Approximate values: calculated results with some random noise added.

For a nearest-neighbor F_O–Y_Hf pair in ferroelectric orthorhombic HfO2, the approximate HSE06 binding energy of the complex for neutral defects (isolated defects minus complex) is 5.55 eV.
The value we adopt for the approximate HSE06 metastable transition level (4+/3+) below E_c of a nearest-neighbor Cd_Ga–P_N pair in GaN (gallium nitride) (remark: Cd_Ga–P_N(+4) can rearrange into a lower defect; Cd_Ga–P_N(+4) may not be converged; Cd_Ga–P_N can rearrange into a lower defect) is about 2.3 eV.
Within the approximate HSE06 approximation, the binding energy of the complex for neutral defects (isolated defects minus complex) for a nearest-neighbor H_i–H_i pair in beta-SiC takes the value 2.0 eV.
The value we adopt for the approximate r2SCAN+rVV10 with HSE06 band edges barrier height for holes going from GeSb2Te4 to GeTe of cubic GeTe(111) covered by rhombohedral GeSb2Te4(0001) is about -0.62 eV.
With exchange and correlation described by approximate r2SCAN+rVV10, the work of separation W_sep for P4/nmm ZrSiSe(001) on P-4m2 CdZnTe2(100) [zincblende (110)] (remark: this method failed a lab check: work of separation) is about 0.85 J/m².
Going by approximate r2SCAN, the dopant energy at the interface relative to that in bulk AlAs for F as an interstitial at the interface of AlAs on GaAs(001) (1.56×10¹⁴ per cm²) should be about -0.15 eV.
Note on interstitial Hf (Hf_i) diffusion in Al2O3 (aluminum oxide) (C2/m, θ-phase, 4+ charge state) (remark: The lowest form distorts the whole of the smaller supercell, so paths through it had only the larger one's lighter search; In r2SCAN a form with the displaced host atom further from the guest, or the host further rearranged, lies up to 0.3 eV below the lowest compact form): ΔE_m ([0 1 0] direction) with approximate HSE06 is about 1.76 eV.
If approximate HSE06 is used for a nearest-neighbor Cl_O–N_O pair in baddeleyite (ZrO2), the resulting binding energy of the complex for Fermi energy at the conduction band edge (isolated defects minus complex) is 0.5 eV.
Next is Ag on Cd's site next to As on Te's site in zinc-blende CdTe (F-43m) (remark: the host may rearrange around As_Te(+1)), where approximate HSE06 puts the binding energy of the complex for Ag_Cd× + As_Te• + h⁺ ⇌ (Ag_Cd–As_Te)•• (isolated defects minus complex) at 1.36 eV.
The segregation energy normalized by the number of defects obtained with approximate r2SCAN (Ansatz, on a learned potential's structure, grain ang: 15, mesh ang: 32, relaxed ang: 11) for a Σ11(332) copper grain boundary with carbon occupying interstice 1 and oxygen replacing the host atom at the spacious site is -0.92 eV.
The entry for vacancy-mediated Nb diffusion on the Al sublattice in Al records the approximate r2SCAN Q (diffusion) as 2.2 eV.
[approximate r2SCAN (Ansatz, on a learned potential's structure, coarse mesh)] The segregation energy normalized by the number of defects for a Ru (20-23) grain boundary with O at interstitial site 1, substitutional S at the loose site and a vacancy at the tight site is about -2.09 eV.
In the case of tetragonal La2O2Te(101) covered by rhombohedral KPrO2(0001) (remark: 4f levels left out), the barrier height for electrons going from La2O2Te to KPrO2 from approximate r2SCAN+rVV10 with HSE06 band edges is about 0.07 eV.
Within the approximate r2SCAN approximation, the E_f^vac for vacancy-mediated Zr diffusion on the Au sublattice in Au takes the value about 0.44 eV.
